Sc6O5 (space group C2/m); ML-r2SCAN (remark: probably metallic, and in good metals electrons carry most of the heat); minimum lattice thermal conductivity: 1.8 W/m·K
YMgPd4Al2 (space group P-6m2); ML-r2SCAN (remark: probably metallic, and in good metals electrons carry most of the heat); minimum lattice thermal conductivity: 0.79 W/m·K
barium holmium niobate (space group Fm-3m); ML-r2SCAN; minimum lattice thermal conductivity: 1.2 W/m·K
Zr6Ta5AlTc6C15 (space group P-4m2); ML-r2SCAN (remark: probably metallic, and in good metals electrons carry most of the heat); minimum lattice thermal conductivity: 1.7 W/m·K
AgAlP2O6 (space group P21/c); ML-r2SCAN; minimum lattice thermal conductivity: 1.4 W/m·K
AcMoF5 (space group C2/c); ML-r2SCAN+U; minimum lattice thermal conductivity: 0.64 W/m·K
Hf2InGeSb2Pt3 (space group I-42d); ML-r2SCAN; minimum lattice thermal conductivity: 0.60 W/m·K
LaNi2Al (space group P63/mmc); ML-r2SCAN (remark: probably metallic, and in good metals electrons carry most of the heat); minimum lattice thermal conductivity: 0.72 W/m·K